FeSbSe [P2₁/c] | ML-r²SCAN+rVV10 | rigidity modulus 98 GPa
film of hexagonal Ta₂GaC(0001) on monoclinic barium orthotitanate (001), fit 2 | ML-r²SCAN+rVV10 (remark: this method failed a lab check) | separation work 1.16 J m-2